# Output of a DFT surrogate for materials that may not exist (not calculations)

Mn3Rh4Sb [P21/m] by ML-r2SCAN, quasi-harmonic to first order → mean linear thermal expansion at 300 K by r2SCAN 11.3 10⁻⁶/K
Nb4N5 on β-Ga2O3(-201) by ML-r2SCAN with HSE06 band edges (remark: this method failed a lab check) → electron barrier 0.03 eV
Ba2Dy3Hf2GaNiS13 [P63] by ML-r2SCAN meta-GGA → shear modulus 29.0 GPa
YMnFeB2 [I-4m2], neutral yttrium vacancy, yttrium chemical potential at its upper limit by ML-r2SCAN meta-GGA → formation energy 4.66 eV
amorphous Zr0.72Mg0.28O1.72 by ML-r2SCAN+rVV10 (remark: a learned potential made the glass) → density 5.00 g/cm³
Hf3SnO8 [P1], (011) slab by ML-r2SCAN meta-GGA → ionization potential 6.76 eV
In (101)–Mo2N (100) (anti-anatase type) interface by ML-r2SCAN+rVV10 (remark: this method failed a lab check) → work of separation 2.11 J/m²
Cu2MgSi3S8 [R-3m] by ML-r2SCAN meta-GGA → hole mass 1.06 m_e